Values estimated by a neural network for possibly hypothetical materials (not simulated directly).

We ran ML-r2SCAN with HSE06's shift on amorphous 88.9SiO2·11.1Na2O (remark: a learned potential made the glass; this method failed a lab check) and found that its estimated Tauc-plot optical bandgap is 6.63 eV.

We ran ML-HSE06+D3 on tetragonal CeI2S2 [#115] and found that its estimated E_gap is 1.35 eV.

We ran ML-r²SCAN on a dilute Se solute in cubic Ru (ruthenium) [#225] and found that its solution enthalpy referenced to the pure solute element is 1.73 eV.

We ran ML-HSE06 on Ce7Sc8MnSe16 [R-3m] and found that its estimated E_gap is 0.00 eV.

We ran ML-r2SCAN with HSE06's shift on amorphous Hf64S36 (remark: a learned potential made the glass; this method failed a lab check) and found that its estimated Tauc-plot optical bandgap is 3.00 eV.

When a neutral Pd vacancy in LuPdAl [P-62m] (Pd-rich) is calculated with ML-r²SCAN, the defect formation energy is 2.51 eV.

When GaN/In0.125Al0.375Ga0.5N on ZnO(0001) is calculated with ML-HSE06 + SOC (remark: this method failed a lab check), the VBO (first layer relative to the second layer) is 0.14 eV.

We ran ML-r2SCAN with HSE06's shift on amorphous In75As25 (remark: a learned potential made the glass; this method failed a lab check) and found that its estimated Tauc-plot optical bandgap is 0.51 eV.

When bilayer ZrCl2 is calculated with ML-r2SCAN+rVV10 (remark: this method failed a lab check), the W_sep is 0.251 J m-2.

We ran ML-r2SCAN with HSE06 band edges on the TiCr2–GaN(000-1) interface (remark: this method failed a lab check) and found that its ΦBn is 0.66 eV.

We ran ML-r2SCAN+rVV10 with HSE06 band edges on Sr2TiO4(001) covered by CuAlS2(110) and found that its VBO (film relative to the substrate) is 1.73 eV.

When Mg2HgNi3O6 [R-3m] is calculated with ML-r2SCAN+U, the bulk modulus K is 166 GPa.

When Ba2NdFeO6 [Imma] is calculated with ML-r²SCAN, the conduction-band effective mass is 1.14 m₀.

We ran ML-r2SCAN with HSE06 band edges on the ScSe–AlGaN2(0001) interface (remark: this method failed a lab check) and found that its ΦBn is 1.35 eV.

When triclinic BiO6VZn2(102) surface [#2] is calculated with an ML model of the study of adsorption in HSE06 (starting from r2SCAN's structures), the adsorption energy E_ads of H2O calculated with the HSE06 hybrid functional is -0.80 eV.

We ran ML-r2SCAN+rVV10 on the Sr(001)/MnP-type PtSi(111) interface (remark: this method failed a lab check) and found that its ideal work of separation is 2.21 J m-2.

We ran ML-r2SCAN+rVV10 with HSE06 band edges on monoclinic Ga2O3(100) covered by Sr2Ge(100) and found that its VBO (film relative to the substrate) is 4.10 eV.

When the (101) surface of Mo3GeC [Cmcm] is calculated with ML-r²SCAN, the specific surface energy is 1.75 J m-2.

We ran ML-HSE06 on the point defect V_O in orthorhombic La2O7ScTa [#74] (remark: further charges may be stable) and found that its acceptor ionization energy (0/-) is 4.51 eV.

When orthorhombic Ca2In5Rh3 [#72] is calculated with ML-r²SCAN, the formation energy from the elements is -0.53 eV atom⁻¹.

We ran ML-r²SCAN on La2GaO2 [P4/mmm] and found that its electrical resistivity at 300 K is 62 μΩ·cm.

We ran ML-HSE06 on the point defect Al_i in rhombohedral AlF3 (aluminum fluoride) [#167] (remark: further charges may be stable) and found that its (+/0) donor level above the valence band is 8.54 eV.

We ran ML-r²SCAN on rhombohedral NaS2Sc(10-17) surface [#166] and found that its specific surface energy is 0.57 J m-2.

We ran ML-DD-RSH-CAM on the point defect Co_Sc in orthorhombic ScAlO3 (scandium aluminate) [#62] (remark: further charges may be stable) and found that its (+/0) donor level above the valence band is 1.12 eV.